Output of a DFT surrogate for real and hypothetical materials

ML-r²SCAN+rVV10 with HSE06 band edges gives a P6₃/mmc InSe (0001)/P6₃/mmc AgCoO₂ (0001) junction a VBM of InSe relative to AgCoO₂ of -0.02 eV.

ML-r²SCAN+rVV10 gives Pm3̄m PrHg (100) grown on Pm3̄m BaMoO₃ (100) (remark: this method failed a lab check) a work per unit area to separate the interface into two free surfaces of 2.87 J/m².

ML-r²SCAN predicts that Li₃Hg₂In₃Te₈ [#81] has a G-modulus of 12.4 GPa.

ML-r²SCAN+rVV10 predicts that La4PtTe3 [R-3] has a free-carrier plasma frequency of 1.52 eV.

ML-HSE06 + SOC predicts that the AlAs₀.₈₇₅P₀.₁₂₅/In₀.₅Ga₀.₅As heterojunction, (001) orientation, at the in-plane lattice constant of GaSb (remark: this method failed a lab check) has a CBM of In₀.₅Ga₀.₅As relative to AlAs₀.₈₇₅P₀.₁₂₅ of -0.61 eV.

ML-r²SCAN and HSE06 predicts that AgAlSiS4 [I-4] has an electronic part of the relative permittivity (εel) of 4.83.

ML-r²SCAN+rVV10 predicts that the (001) surface of LiAu8Al14 [I4/mmm] has an electron work function of 3.86 eV.

ML-r²SCAN+rVV10 gives P4̄2₁m AgYTe₂ (001) grown on Fm3̄m K₂PtCl₆ (100) (remark: this method failed a lab check) a work per unit area to separate the interface into two free surfaces of 0.26 J/m².

ML-r²SCAN+rVV10 gives the (010) surface of Ba3VBS7 [Pnma] an ionization potential of 5.21 eV.

ML-r²SCAN+D3 gives a-As₆₀Ga₇Se₃₃ (remark: a learned potential made the glass) a formation energy of -0.03 eV/atom.

ML-r²SCAN predicts that Fe₄SnP₁₂(100) [#204] has an E_surf of 1.17 J/m².

an ML model of a learned potential gives amorphous 89.5SiO₂–10.5Al₂O₃ (mol%) a ρ of 2.25 g/cc.

ML-r²SCAN+rVV10 with HSE06 band edges predicts that Ga on Sr's site in Sr3SbN [Pm-3m] (remark: further charges may be stable) has an ε(+1/0) − Ev of 0.72 eV.

ML-r²SCAN with HSE06 band edges predicts that the AuAl₂/GaN (101̄0) contact (remark: this method failed a lab check) has a ΦBn of 0.84 eV.

ML-r²SCAN gives Bi₃GaO₆(010) [#36] an ionization potential of 6.03 eV.

ML-r²SCAN gives La₄Cu₃AgPb₈ [#64] an estimated E_gap of 0.00 eV.

ML-r²SCAN gives Pt₅Au₄Al(023̄) [#2] an E_surf of 1.31 J/m².

ML-r²SCAN gives NbAuP [#62] (remark: without LO-TO splitting) a highest phonon wavenumber at q = 0 (without LO–TO splitting) of 372 cm⁻¹.

ML-r²SCAN gives CoNi₃Ga₄ [#229] an incompressibility of 178 GPa.

ML-r²SCAN+rVV10 with HSE06 band edges predicts that a Fm3̄m BaF₂ (110)/I4̄ BAsO₄ (100) junction has a VBM of BaF₂ relative to BAsO₄ of 2.78 eV.

an ML model of a learned potential gives amorphous 32.3Y₂O₃–46.2SiO₂–21.5Al₂O₃ (mol%) a ρ of 3.80 g/cc.

ML-r²SCAN predicts that SrAl₃TiN₅ [#160] has a heat of formation of -1.48 eV/atom.

ML-r²SCAN with hybrid band edges predicts that the amorphous Lu₀.₈Hf₀.₂O₁.₆/4H-SiC interface (remark: a learned potential made the glass; this method failed a lab check) has a conduction-edge offset (Lu₀.₈Hf₀.₂O₁.₆ minus 4H-SiC) of 0.19 eV.

ML-r²SCAN predicts that RhIn on GaSb(001) has an interface energy per unit area of 0.54 J/m².